Neural-network predictions

BaGe(InO3)2 (R-3)
functional: ML-r²SCAN
vib. free energy (1000 K): -243 meV atom⁻¹